Neural-network predictions.

## TiAl (101)/B2O3 (01−11)
ML-r2SCAN+rVV10 with HSE06 band edges results
Schottky barrier Φn: 3.1 eV

## RuAl (110)/SrMoO4 (001)
ML-r2SCAN+rVV10 with HSE06 band edges results
Schottky barrier Φn: 0.9 eV